Estimates, from a fitted model

# ML-estimated Young's modulus [GPa]; ML-estimated thermal conductivity [W/(m K)]; ML-estimated bulk modulus K [GPa]; ML-estimated melting point [kelvin]; ML-estimated enthalpy of formation [eV/atom]
Ta0.4Ho2.6: 67 9 47.2 1589 -0.03
Ni0.08Au0.92: 90 120 170 1210 0.03
hexagonal Zr0.94Ti0.06B2 [P6/mmm, hexagonal]: 518 110 236 3404 -1.07
Ti0.69Zr0.31B2: 554 100 242 3404 -1.08
Co2Mn1.72Al0.28: 250 23 184 1583 -0.18
AgC5CoHfNbTa: 320 13 245 2205 -0.34
Sc2Ge2O7: 190 7.2 159 1873 -2.87
Pd0.7Pt0.3 [Fm-3m]: 150 65 225 1804 -0.02
NdSi1.827N4.263: 210 7.6 145 1846 -1.29
PtB2: 240 41 274 1660 -0.08
AlCoNi: 200 24 171 1443 -0.42
HoOs1.4Si1.6C: 220 13 191 2188 -0.59
Hf0.73Ti0.27C0.87: 420 30 229 3565 -1.05
ScTaMoC3: 450 16 264 2749 -0.64
Al5H9: 44 19 26.4 567 0.01
B0.9Yb1.1C2O7: 110 3.6 74 1256 -2.39
Ta0.9Fe0.1: 210 20 207 2466 -0.03
Ti0.73W0.27C: 512 28 282 3185 -0.81
Fe2.62Ge1.38N0.86: 170 5.6 169 1223 -0.15
Ho2Co3Ge2: 170 5.1 128 1672 -0.64
Li3Ti6V4C7: 260 25 162 2159 -0.69
Nb2.6Al1.4: 220 14 166 1997 -0.28
Zr0.45Se0.45Fe6Sn6: 140 5.2 103 1303 -0.13
Ta0.1034Ti0.65Nb0.0066V0.24C: 470 21 257 2910 -0.86